Estimates for ideal, clean interfaces

{"compound": "trigonal La₂O₃ (0001) with an orthorhombic NiSi (001) overlayer", "method": "surrogate r2SCAN+rVV10", "remark": "this method failed a lab check: work of separation", "interfacial work of separation [J m⁻²]": 1.7}